Surrogate-model predictions

Task: estimate the ML-HSE06 result for a complex of Ge at a Ce site and a Cu_i interstitial in ceria (CeO2) [Fm-3m].
Answer: neutral binding energy 1.3 eV

Task: estimate the ML-estimated HSE06 result for the nearest-neighbour configuration of Mo on the Ga sublattice and an extra Fe atom between lattice sites in β-Ga2O3.
Answer: association energy for Mo_Ga(+2) + Fe_i(+2) → Mo_Ga–Fe_i(+4) -1.32 eV

Q: What does ML-HSE06 give for the Be_Al-O_i pair in α-Al2O3?
A: The binding energy (positive if they attract) (Be_Al(-1) + O_i(0) → Be_Al–O_i(-1)) is 0.65 eV.

Task: estimate the surrogate HSE06 result for S on O's site next to interstitial Co in HfZrO4 [Pc] (an ordered alloy).
Answer: binding energy of the complex formed via S_O(0) + Co_i(0) → S_O–Co_i(0) 0.4 eV